Surrogate-model predictions

Within ML-predicted HSE06 hybrid DFT, Be on Hf's site next to Lu on Hf's site in monoclinic HfO2 (space group P21/c) (remark: shallow levels aren't counted) is found to have a (-/3-) charge transition level above the VBM of 1.87 eV.

A pair made of Y incorporated on the Al sublattice and Hf incorporated on the Al sublattice in corundum (Al2O3) was studied in ML-HSE06 hybrid DFT (remark: shallow levels aren't counted), where its (+/0) charge transition level above the VBM equals 6.46 eV.

Within ML-predicted HSE06 hybrid DFT, a pair made of Ti incorporated on the Ga sublattice and S incorporated on the N sublattice in GaN (remark: shallow levels aren't counted) is found to have a (2+/+) charge transition level above the VBM of 2.01 eV.

A pair made of Ta incorporated on the In sublattice and As incorporated on the O sublattice in bixbyite In2O3 (space group Ia-3, #206) was studied in estimated HSE06 hybrid DFT (remark: shallow levels aren't counted), where its (7+/5+) charge transition level above the VBM equals 0.69 eV.

A pair made of Zr incorporated on the Al sublattice and W incorporated on the Al sublattice in AlN was studied in estimated HSE06 hybrid DFT (remark: shallow levels aren't counted), where its (-/2-) charge transition level above the VBM equals 5.27 eV.

Within ML-HSE06 hybrid DFT, a pair made of O incorporated on the Si sublattice and Al incorporated on the Si sublattice in zinc-blende SiC (remark: shallow levels aren't counted) is found to have a (+/0) charge transition level above the VBM of 1.21 eV.

A pair made of In incorporated on the Hf sublattice and Cd incorporated on the Hf sublattice in ZrHfO4 (space group Pc, #7) (an ordered alloy) was studied in estimated HSE06 hybrid DFT (remark: shallow levels aren't counted), where its (0/-) charge transition level above the VBM equals 0.88 eV.

Within ML-predicted HSE06 hybrid DFT, a pair made of the Ni interstitial and Sb at a substitutional site in diamond (C) (remark: shallow levels aren't counted) is found to have a (2+/+) charge transition level above the VBM of 0.92 eV.

Within ML-estimated HSE06 hybrid DFT, Hf on Mo's site next to Ti on Mo's site in 2H-MoS2 (space group P63/mmc) (remark: shallow levels aren't counted) is found to have a (0/-) charge transition level above the VBM of 0.04 eV.

Within ML-predicted HSE06 hybrid DFT, a pair made of N incorporated on the O sublattice and Cl incorporated on the O sublattice in hexagonal La2O3 (space group P-3m1, #164) (remark: shallow levels aren't counted) is found to have a (6+/5+) charge transition level above the VBM of 1.08 eV.

Within ML-HSE06 hybrid DFT, a pair made of Sn incorporated on the Si sublattice and Sc incorporated on the Si sublattice in β-Si3N4 (space group P6_3/m, #176) (remark: shallow levels aren't counted) is found to have a (-/3-) charge transition level above the VBM of 4.59 eV.

A pair made of a Se vacancy and I incorporated on the Se sublattice in 2H-WSe2 was studied in estimated HSE06 hybrid DFT (remark: shallow levels aren't counted), where its (+/0) charge transition level above the VBM equals 0.71 eV.

Within estimated HSE06 hybrid DFT, a pair made of Y incorporated on the Si sublattice and C incorporated on the O sublattice in quartz (SiO2) (space group P3_221, #154) (remark: shallow levels aren't counted) is found to have a (0/-) charge transition level above the VBM of 4.68 eV.

Na on Zn's site next to Te on O's site in wurtzite ZnO (space group P63mc) was studied in ML-predicted HSE06 hybrid DFT (remark: shallow levels aren't counted), where its (3+/+) charge transition level above the VBM equals 0.61 eV.

A pair made of Na incorporated on the Y sublattice and Be incorporated on the Y sublattice in bixbyite Y2O3 was studied in surrogate HSE06 hybrid DFT (remark: shallow levels aren't counted), where its (-/2-) charge transition level above the VBM equals 1.76 eV.

Within estimated HSE06 hybrid DFT, a pair made of the H interstitial and Re incorporated on the Cd sublattice in CdTe (remark: shallow levels aren't counted) is found to have a (2+/+) charge transition level above the VBM of 0.8 eV.

Within ML-HSE06 hybrid DFT, a pair made of the Li interstitial and an O vacancy in monoclinic ZrO2 (space group P2_1/c, #14) (remark: shallow levels aren't counted) is found to have a (0/-) charge transition level above the VBM of 5.04 eV.

Within ML-estimated HSE06 hybrid DFT, Al on Ce's site next to interstitial Li in ceria (CeO2) (space group Fm-3m) (remark: shallow levels aren't counted) is found to have a (+/0) charge transition level above the VBM of 0.91 eV.

Within surrogate HSE06 hybrid DFT, a pair made of a Ti self-interstitial and Sr incorporated on the Ti sublattice in rutile (TiO2) (remark: shallow levels aren't counted) is found to have a (0/-) charge transition level above the VBM of 3.27 eV.

Ga on Si's site next to Zn on Si's site in HfSiO4 (space group I41/amd) was studied in surrogate HSE06 hybrid DFT (remark: shallow levels aren't counted), where its (0/-) charge transition level above the VBM equals 1.03 eV.

A pair made of C incorporated on the P sublattice and B incorporated on the In sublattice in InP was studied in ML-HSE06 hybrid DFT (remark: shallow levels aren't counted), where its (2+/-) charge transition level above the VBM equals 0.04 eV.

A pair made of Na incorporated on the W sublattice and Mg incorporated on the W sublattice in 2H-WS2 (space group P6_3/mmc, #194) was studied in surrogate HSE06 hybrid DFT (remark: shallow levels aren't counted), where its (0/-) charge transition level above the VBM equals 0.08 eV.

A pair made of the F interstitial and Ga incorporated on the Ti sublattice in tetragonal TiSrO3 (space group I4/mcm, #140) was studied in estimated HSE06 hybrid DFT (remark: shallow levels aren't counted), where its (0/2-) charge transition level above the VBM equals 0.87 eV.

A pair made of the vanadium interstitial and an O vacancy in argutite (GeO2) was studied in surrogate HSE06 hybrid DFT (remark: shallow levels aren't counted), where its (3+/2+) charge transition level above the VBM equals 1.86 eV.